ML estimates for real and hypothetical materials

Formula	Symmetry	Method	Resistivity times mean free path [×10⁻¹⁶ Ω m²]
Ca6CrRu2O12	C2/m	ML-r2SCAN+U	93
IrIn intermetallic	#221	ML-r²SCAN	14
CaNiPtBi$_2$ intermetallic	#8	ML-r2SCAN+rVV10	20
filled skutterudite BaRu$_4$P$_{12}$	-	ML-r²SCAN	51
BaSr2CaCe	P4/mmm	ML-r²SCAN	56
MnNi$_9$Sn$_2$ intermetallic	#123	ML-r²SCAN	16
La6AlGaTe5Rh3Au2	Aea2	ML-r2SCAN+rVV10	43
S2 Sc4 Si1 Te1	#10	ML-r²SCAN	20
Ta6Nb3PdAu2	Amm2	ML-r²SCAN	16
VFe2Ga	I4/mmm	ML-r²SCAN	17
Al6 Lu4 N3 Nb10 O1	#115	ML-r²SCAN	29
ZrTi$_2$Ni$_9$ intermetallic	#166	ML-r²SCAN	41